# ML estimates

crystal, symmetry, functional, ω_p [eV]
Ti2NbCu, P4/mmm, ML-DFT-r2SCAN, 4.47
Ag5Cu5Pd2, #12, ML-DFT-r2SCAN, 6.71
Al5MnNi6, #55, ML-DFT-r2SCAN, 4.61
Ni2P4Pd2Rh2Zr, #5, ML-DFT-r2SCAN, 2.45
CrNiRh6, #146, ML-DFT-r2SCAN, 4.63
B2C2Ce, #127, ML-DFT-r2SCAN, 3.12
Al3Au7Ca3Sc3, #194, ML-DFT-r2SCAN, 2.70
Ti10NbGa3Au2, P4/mmm, ML-DFT-r2SCAN, 2.32
Cu4Er3Ge4, #71, ML-DFT-r2SCAN, 3.26
Ni3Rh3Sr2Zr8, #166, ML-DFT-r2SCAN, 2.31
CaCo9Si4, #140, ML-DFT-r2SCAN, 2.42
C5N15Sc12Sm8, #221, ML-DFT-r2SCAN, 2.04